ML estimates for possibly hypothetical materials (not first-principles results)

When Al₄LaPt (#51) is calculated with ML-DFT (r2SCAN), the plasma frequency is 3.09 eV.
When Ga₅PdY₃ (#189) is calculated with ML-DFT (r2SCAN), the plasma frequency is 2.80 eV.